According to ML-r²SCAN+U, MgSc2MoO6 in P1 has a hole mass of 14 m₀. At the ML-r²SCAN+U+rVV10 level, Cs2MnBr6 in Fm-3m shows a hole mass of 1.7 m₀.